# Machine-learning estimates

ML-r2SCAN + spin-orbit coupling gives Br2 H6 Si10 (space group Pnma) a r2SCAN gap with the coupling of 1.9 eV.

ML-r2SCAN + spin-orbit coupling gives As2 Ca4 O1 (space group I4/mmm) a r2SCAN gap with the coupling of 1.5 eV.

ML-r2SCAN + spin-orbit coupling gives Cl2 H8 O3 S1 Si10 (space group P$\bar{1}$) a r2SCAN gap with the coupling of 2.6 eV.

ML-r2SCAN + spin-orbit coupling gives Br4 Hf1 I2 Tl2 (space group C2/m) a r2SCAN gap with the coupling of 2.8 eV.